At the ML-r²SCAN with HSE06 band edges level, a N-on-O substitution (N_O) in Ga2O3 (space group R-3c) (in the growth that favours it most) (remark: further charges may be stable) shows a formation energy with Fermi level in mid gap of 2.60 eV. According to ML-r²SCAN with HSE06 band edges, a Br-on-O substitution (Br_O) in yttrium gallium garnet (Ga5Y3O12) (in the growth that favours it most) (remark: further charges may be stable) has a formation energy with Fermi level in mid gap of 1.93 eV. According to ML-r²SCAN with HSE06 band edges, a Hf-on-Ti substitution (Hf_Ti) in TiO2 (space group Pbca) (in the growth that favours it most) (remark: further charges may be stable) has a formation energy with Fermi level in mid gap of 0.23 eV. According to ML-r²SCAN+rVV10 with HSE06 band edges, Sc on Y's site in YSc2In3Se6 (space group C2/m) (in the growth that favours it most) (remark: further charges may be stable) has a formation energy with Fermi level in mid gap of -0.03 eV. At the ML-r²SCAN+rVV10 with HSE06 band edges level, a K-on-Cs substitution (K_Cs) in Cs3SiSe3 (space group C2/m) (in the growth that favours it most) (remark: further charges may be stable) shows a formation energy with Fermi level in mid gap of 0.03 eV. At the ML-r²SCAN with HSE06 band edges level, Pb on Bi's site in Ca2BiO2(SbO4) (space group Cmc21) (in the growth that favours it most) (remark: further charges may be stable) shows a formation energy with Fermi level in mid gap of 0.05 eV. According to an ML model of the study of a defect (r²SCAN, against HSE06's band edges), H at an interstitial site (H_i) in BaSiN2 (space group Pca21) (remark: further charges may be stable) has a defect's formation energy in mid-gap, under the growth that favours it of 1.40 eV. According to ML-r²SCAN with HSE06 band edges, an Al-on-Mg substitution (Al_Mg) in BaMg3S4 (space group P-43m) (in the growth that favours it most) (remark: further charges may be stable) has a formation energy with Fermi level in mid gap of -0.61 eV.